Within ML-r2SCAN+rVV10, amorphous Ga$_{0.59}$Ge$_{0.26}$Li$_{0.15}$O$_{1.48}$ (remark: a learned potential made the glass) is found to have a Young's modulus of 93 GPa. Within ML-r2SCAN+rVV10, Bi(0001) on YAlO3(100) (orthorhombic perovskite structure) (remark: this method failed a lab check) is found to have a work of separation of 0.4 J/m². Within ML-r2SCAN+rVV10, CuC$_{5}$NH$_{3}$I$_{4}$ (C2) is found to have a shear modulus of 5 GPa. Within ML-r²SCAN, TaPt8 (I4/mmm) (remark: without LO-TO splitting) is found to have a highest zone-center phonon frequency of 187 cm-1. Ag1 Be2 Mg1 O4 (I-42m, tetragonal) (calculated at 300 K) was studied in ML-r2SCAN+rVV10, where its isotopically pure lattice thermal conductivity equals 10 W/(m K). Bi$_{3}$Ru/Al$_{2}$O$_{3}$ was studied in ML-r²SCAN (remark: a learned potential made the glass), where its unrelaxed work of separation equals 0.1 J/m². the In$_{0.75}$Al$_{0.25}$As/In$_{0.3125}$Al$_{0.6875}$As heterojunction, coherently strained to (110)-oriented InP was studied in ML-HSE06 + spin-orbit coupling (remark: this method failed a lab check), where its electron barrier from the first layer into the second equals 0.5 eV. Cl$_{8}$Ga$_{3}$InNaRb$_{3}$ (Cmcm) was studied in ML-r²SCAN, where its static dielectric constant equals 14. Within ML-r2SCAN+rVV10, amorphous In35Ga35Ge30 oxide (remark: a learned potential made the glass) is found to have a Young's modulus of 98 GPa. Within ML-LDA, Pd$_{5}$Te$_{2}$ (C2/c) is found to have a predicted band gap of 0.0 eV. Cl$_{6}$Cs$_{3}$In$_{2}$Tl (C2/m) was studied in ML-r2SCAN+rVV10, where its mean electron effective mass equals 0.6 m_e. huntite-type neodymium aluminum borate was studied in ML-r2SCAN+U (remark: 4f levels left out), where its predicted band gap equals 5.9 eV. the AsHfTe(210) surface (Pnma) was studied in ML-r2SCAN+rVV10, where its surface energy equals 0.7 J/m2. CClIN$_{2}$Sr$_{2}$ (Cm) was studied in ML-r²SCAN, where its electronic permittivity by r2SCAN equals 3.2. Within ML-HSE06 + spin-orbit coupling, In0.375Al0.375Ga0.25As/Hg0.4375Cd0.0625Mg0.5S0.8125Se0.125Te0.0625 on InP(110) (remark: this method failed a lab check) is found to have an electron barrier from the first layer into the second of -0.4 eV. Within ML-RPBE, the Au$_{9}$RhY$_{5}$(112) surface (I4mm) is found to have an adsorption energy of CO by RPBE of -1.6 eV.